Task: estimate the ML-r2SCAN result for the silicon(001)–ZrNi2Si2 interface.
Answer: interface energy 1.27 J/m²

Q: What does ML-r2SCAN give for the α-Ga2O3(0001)–V3Ir interface?
A: The interface energy is -0.08 J/m².

Task: estimate the ML-r2SCAN result for the Ga2AsSb(001)–Ni2In3 interface.
Answer: interface energy 0.78 J/m²

Task: estimate the ML-r2SCAN result for GdSi on InGaP2(001).
Answer: interface energy -0.66 J/m²

Q: What does ML-r2SCAN give for the boron arsenide (001)–ScNi interface?
A: The interface energy is -0.21 J/m².

Task: estimate the ML-r2SCAN result for the boron phosphide (001)–VIr interface.
Answer: interface energy 1.60 J/m²

Task: estimate the ML-r2SCAN result for ReB2 on InP(001).
Answer: interface energy 2.36 J/m²

Task: estimate the ML-r2SCAN result for the zinc sulfide (001)–titanium monoboride interface.
Answer: interface energy 0.70 J/m²

Task: estimate the ML-r2SCAN result for the InGaAs2(110)–LaCu2 interface.
Answer: interface energy -1.25 J/m²

Task: estimate the ML-r2SCAN result for AuGa on Si(001), with segregated Y.
Answer: interface energy 0.35 J/m²

Q: What does ML-r2SCAN give for the cadmium telluride (001)–terbium interface?
A: The interface energy is -1.90 J/m².

Q: What does ML-r2SCAN give for the cadmium telluride (001)–Ti3Ga interface?
A: The interface energy is 0.38 J/m².